Within ML-r²SCAN+rVV10, amorphous N42Si37P21 oxide (remark: a learned potential made the glass) is found to have a tensile modulus of 56 GPa. SrHgGa4O8 (space group Imm2) was studied in ML-DFT-r2SCAN, where its formation energy from the elements equals -2.01 eV atom⁻¹. Within ML-r²SCAN+rVV10 with HSE06 band edges, cubic K2O (110)/tetragonal Sr2TiO4 (001) is found to have a valence band offset E_v(K2O) − E_v(Sr2TiO4) of 0.68 eV. Within ML-DFT-r2SCAN, largely disordered Al3W in contact with ZrO2, interfacial oxygen 2 nm⁻² (remark: a learned potential made the glass; this method failed a lab check) is found to have an EWF of 3.69 eV.